Estimates for ideal, clean interfaces

calcium ferrite-type SrIn2O4 (001)/cubic SrS (100) was studied in surrogate r2SCAN+rVV10, where its work of separation per unit area equals 0.9 J/m2.
Within surrogate r2SCAN+rVV10, hexagonal Re (0001)/tetragonal CaMoO4 (112) (remark: this method failed a lab check: work of separation) is found to have a work of separation per unit area of 1.3 J/m2.